Estimates for ideal, clean interfaces

Formula; Method; Remark; Work of separation per unit area [J/m²]
orthorhombic TiB(001)/orthorhombic Li₂PdO₂(001) interface; ML-estimated r2SCAN+rVV10; this method failed a lab check: work of separation; 2.8